Estimates, from a fitted model

material=NdAl2Si2 (P-3m1), property=ML-estimated a-axis length, value=3.946 Å
material=Pr₃B₅O₁₂ (No. 230), property=ML-estimated a-axis length, value=9.71 Å